ML-r²SCAN+rVV10 with HSE06 band edges predicts that Zn on the Sr site (ZnSr) in ZnSrSe2 in P-6, no. 174 (in the growth regime where the defect forms most readily) (remark: further charges may be stable) has a ΔHf (EF = E_VBM + Eg/2) of 1.13 eV.
ML-r²SCAN+rVV10 predicts that amorphous Si81Al14Ag5 oxide (remark: a learned potential made the glass) has a material density of 2.43 g/cm^3.
ML-r²SCAN with HSE06 band edges predicts that the Mo3Si–N-terminated diamond(001) interface (remark: this method failed a lab check) has an Ec − EF at the interface of 3.31 eV.
ML-r2SCAN predicts that SrGa2O4 (strontium gallate) in P21/c, no. 14 (300 K) has an isotope-pure lattice thermal conductivity (LTC) of 1.63 W/mK.
ML-r²SCAN+rVV10 gives the (100) surface of Cs12TlGe3W2S17 in P21 (from the bulk band edges) an IP of 2.91 eV.
an ML model of a learned potential predicts that amorphous Ge–Si–Te–Se (21 at.% Ge, 24 at.% Si, 34 at.% Te and 21 at.% Se) has a mass density ρm of 4.25 g/cm^3.
ML-HSE06 gives Zr on Nd's site in KNdS2 in R-3m (remark: further charges may be stable; 4f levels left out) a charge-state transition level (+1/0) referenced to the VBM of 2.65 eV.
ML-r²SCAN with HSE06's shift predicts that amorphous S61Y39 oxynitride with 29% N (remark: a learned potential made the glass; this method failed a lab check) has a predicted Tauc gap energy ET of 4.58 eV.